Surrogate-model predictions

With ML-predicted r²SCAN+rVV10, we obtain for Cmcm YSi(111) on Fm-3m Pt(110) a work of separation (WoS) of 4.42 J/m2.
Calculations on hexagonal Os(10-10) grown on orthorhombic CaBr2(110) with ML-predicted r²SCAN+rVV10 (remark: this method failed a lab check: work of separation) yield a work of separation (WoS) of 0.52 J/m2.
With ML-predicted r²SCAN+rVV10, we obtain for tetragonal CrO2(101) grown on tetragonal PbTiO3(100) (remark: this method failed a lab check: work of separation) a work of separation (WoS) of 1.67 J/m2.
Calculations on Cmcm TiSi2(001) on I4/mcm Fe2B(101) with ML-predicted r²SCAN+rVV10 yield a work of separation (WoS) of 3.71 J/m2.